Estimated by a model fitted to DFT

Crystal; Functional; Remark; Separation work [J/m2]
film of Cr (100) (Im-3m) on GaAs (100) (F-43m); estimated r2SCAN+rVV10; this method failed a lab check: work of separation; 2.24
film of MnTe (10-12) (P63/mmc) on K2PdCl4 (111) (P4/mmm); estimated r2SCAN+rVV10; -; 0.49
film of Al5C3N (0001) (P63/mmc) on ZnWO4 (110) (P2/c); estimated r2SCAN+rVV10; -; 1.46
I4/mmm Ba2PbO4(110) on F-43m YNiSb(100); estimated r2SCAN+rVV10; -; 2.41
film of Ti2GaC (0001) (P63/mmc) on ZrSe3 (001) (P21/m); estimated r2SCAN+rVV10; this method failed a lab check: work of separation; 3.32
film of WSi2 (001) (I4/mmm) on Pd4S (001) (P-421c); estimated r2SCAN+rVV10; -; 4.6
film of Al (111) (Fm-3m) on NbIr3 (110) (Pm-3m); estimated r2SCAN+rVV10; -; 5.22
film of BN (110) (F-43m) on CsGeI3 (11-20) (R3m); estimated r2SCAN+rVV10; -; 0.22
Pm-3m YbHg(100) on P63mc AlN(11-20); estimated r2SCAN+rVV10; this method failed a lab check: work of separation; 2.08
P63/mmc Nb2GaC(0001) on F-43m InP(111)A; estimated r2SCAN+rVV10; this method failed a lab check: work of separation; 3.15
R-3m Bi(01-12) on Cmcm NbB(111); estimated r2SCAN+rVV10; -; 1.93
film of AlGaAs2 (001) (P-4m2) [zincblende (100)] on PrOBr (001) (P4/nmm); estimated r2SCAN+rVV10; -; 0.39